Output of a DFT surrogate for real and hypothetical materials (not calculations).

Hf2Ti2Fe4Sn3Pt4 (I4/mmm, #139) / ML-r²SCAN / K0 154 GPa
PtGa2Al8 intermetallic (C2/m, #12) / ML-r²SCAN / K0 94 GPa